ML-r2SCAN+rVV10 predicts that ZrK$_2$Sb$_2$Se$_6$ (space group C2/m, No. 12) has an effective mass of a hole (m*$_h$) of 0.45 m0.